# Approximate values from a learned model for possibly hypothetical materials (not first-principles results)

Calculations on CaCoGa3 (space group Pnma) with ML-r²SCAN yield a plasma frequency of 2.80 eV.